Q: What does ML-r2SCAN with HSE06 band edges give for lithium at the zinc position (Li_Zn) in ZnWO3F2 (space group #63) (remark: further charges may be stable)?
A: The transition level above valence band (+1/0) is 0.89 eV.

Task: estimate the ML-HSE06 result for a missing yttrium atom (V_Y) in Y3ScO6 (space group #148) (remark: further charges may be stable).
Answer: transition level above valence band (+1/0) 1.18 eV

Task: estimate the ML-HSE06 result for Cl on Se's site in Li8N2Se (space group I41md) (remark: further charges may be stable).
Answer: transition level above valence band (+1/0) 2.36 eV

Task: estimate the ML-DD-RSH-CAM result for hydrogen in an interstitial position (H_i) in CsMgPO4 (caesium magnesium phosphate) (space group #62) (remark: further charges may be stable).
Answer: transition level above valence band (+1/0) 6.52 eV

Q: What does ML-HSE06 give for chlorine at the oxygen position (Cl_O) in Ga4SiO8 (space group #12) (remark: further charges may be stable)?
A: The transition level above valence band (+1/0) is 4.04 eV.

Task: estimate the ML-HSE06 result for a sulfur interstitial (S_i) in La2YAgS5 (space group #36) (remark: further charges may be stable).
Answer: transition level above valence band (+1/0) 0.28 eV

Task: estimate the ML-HSE06 result for chlorine at the oxygen position (Cl_O) in RbZn2(HPO4)(PO4) (space group #2) (remark: further charges may be stable).
Answer: transition level above valence band (+1/0) 3.91 eV

Q: What does ML-HSE06 give for lanthanum at the mercury position (La_Hg) in wurtzite-stannite Cu2HgSiSe4 (remark: further charges may be stable)?
A: The transition level above valence band (+1/0) is 1.05 eV.